ML-r²SCAN predicts that rhombohedral Be$_{3}$Si$_{4}$CN$_{6}$ (R3) has a hole mass of 1.31 m_e.
ML-HSE predicts that triclinic Y$_{16}$SiC$_{7}$S$_{8}$ (P$\bar{1}$) has a formation energy of -1.45 eV per atom.
ML-r2SCAN+rVV10 with HSE06 band edges predicts that tetragonal PbTiO$_{3}$(100) with a tetragonal SnO(001) overlayer has a valence offset (film less substrate) of 1.30 eV.
ML-r²SCAN gives CaAu3Al3 (Pmmn) a plasma frequency of 4.87 eV.
ML-r²SCAN gives the (001) surface of CuMg(TeO4)2 (P21/c) (from the bulk band edges) an ionization energy of 7.50 eV.
ML-r²SCAN gives amorphous SiO2/HfO2 with an oxide layer of 50% C and 50% Y (remark: a learned potential made the glass; this method failed a lab check; the HfO2 is largely crystalline) a threshold shift of -0.421 V.
ML-r²SCAN predicts that monoclinic Ge$_{3}$ZrO$_{8}$ (P2$_{1}$/c) has a shear modulus of 125 GPa.
ML-r2SCAN+rVV10 gives the (100) monoclinic C$_{12}$H$_{17}$PS$_{3}$ surface (P2$_{1}$) (from the bulk band edges) an ionization energy of 4.77 eV.
ML-r²SCAN predicts that rhombohedral ScMn$_{2}$NaO$_{4}$ (R$\bar{3}$m) has a mean linear thermal expansion at 300 K of 13.0 ppm/K.
ML-HSE06 with spin–orbit coupling gives the MgTe/Hg$_{0.375}$Cd$_{0.625}$S$_{0.3125}$Te$_{0.6875}$ interface (substrate: CdTe(001)) (remark: this method failed a lab check) a hole barrier from the first layer into the second of -0.69 eV.
ML-r²SCAN gives monoclinic S$_{4}$Li$_{2}$C$_{5}$ (C2/m) a shear modulus of 15.6 GPa.
ML-r²SCAN gives monoclinic PdBa$_{2}$K$_{3}$O$_{6}$ (C2/m) a bulk modulus of 59 GPa.
ML-r²SCAN predicts that the (21$\bar{3}$1) rhombohedral WMo$_{2}$Cr$_{20}$C$_{7}$ surface (R$\bar{3}$m) has a work function of 4.20 eV.
ML-r²SCAN predicts that the Ba$_{3}$Ti/a-Al$_{2}$O$_{3}$ interface (remark: a learned potential made the glass; this method failed a lab check) has an effective work function of 3.27 eV.
ML-r²SCAN gives rhombohedral CdHgSeS (R3m) an electronic permittivity by r2SCAN of 9.0.
ML-r²SCAN gives the (010) surface of BaAg2CuV2O8 (P-1) (from the bulk band edges) an ionization energy of 6.11 eV.
ML-r2SCAN with HSE06's shift gives amorphous La71Si29 oxynitride with 5% N (remark: a learned potential made the glass; this method failed a lab check) an estimated Tauc gap of 4.74 eV.
ML-r2SCAN+rVV10 with HSE06 band edges gives Sn(100) on a Si$_{3}$N$_{4}$(0001) (α-silicon nitride structure) substrate an electron barrier of 4.04 eV.
ML-r2SCAN with hybrid band edges predicts that amorphous Si0.7Zn0.3O1.7 on Ga2AsP (remark: a learned potential made the glass; this method failed a lab check) has an electron barrier of 1.98 eV.
ML-r²SCAN gives a neutral vacancy on the As sublattice in monoclinic Ga$_{5}$In$_{6}$Ba$_{3}$As$_{5}$N$_{8}$ (C2/c) (As-rich chemical potentials) a formation energy of 2.23 eV.
ML-r²SCAN gives rhombohedral GaBO$_{3}$ (gallium borate) (R$\bar{3}$c) an electronic permittivity by r2SCAN of 3.44.
ML-r2SCAN+rVV10 gives the (011) monoclinic HoBa$_{2}$Cl$_{7}$ surface (P2$_{1}$/c) (remark: 4f levels left out) an ionization energy of 7.41 eV.
ML-r²SCAN predicts that the (11$\bar{1}$) triclinic Ga$_{24}$In$_{7}$NO$_{48}$ surface (P1) has a surface energy of 1.07 J/m².
ML-r²SCAN predicts that the crystalline CrZnC$_{2}$/a-Al$_{2}$O$_{3}$ interface (remark: a learned potential made the glass) has a unrelaxed work of separation of 1.61 J/m².